Estimated by a model fitted to DFT

[estimated r2SCAN+rVV10] Cmcm NbB(111) on P-3m1 CaMg2Bi2(10-11) (remark: this method failed a lab check: work of separation): W_sep = 1.69 J m-2
[estimated r2SCAN+rVV10] tetragonal AgGaSe₂(101) with a tetragonal HfSiS(001) overlayer (remark: this method failed a lab check: work of separation): W_sep = 0.33 J m-2
[estimated r2SCAN+rVV10] trigonal GeO₂(101̄0) with an orthorhombic ScGe(001) overlayer (remark: this method failed a lab check: work of separation): W_sep = 2.79 J m-2
[estimated r2SCAN+rVV10] rhombohedral CuInO₂(011̄2) with a L10 MnPt(001) overlayer (remark: this method failed a lab check: work of separation): W_sep = 2.08 J m-2
[estimated r2SCAN+rVV10] monoclinic Zn₂V₂O₇(021) with a WC-type MoP(0001) overlayer (remark: this method failed a lab check: work of separation): W_sep = 2.51 J m-2
[estimated r2SCAN+rVV10] half-Heusler NbFeSb(110) with a tetragonal CuGaSe₂(101) overlayer: W_sep = 1.66 J m-2
[estimated r2SCAN+rVV10] rhombohedral La₂GeI₂(0001) with a rhombohedral RbErS₂(0001) overlayer: W_sep = 0.23 J m-2
[estimated r2SCAN+rVV10] cubic ZrMo₂(111) with a tetragonal Ir₃Si(101) overlayer: W_sep = 6.01 J m-2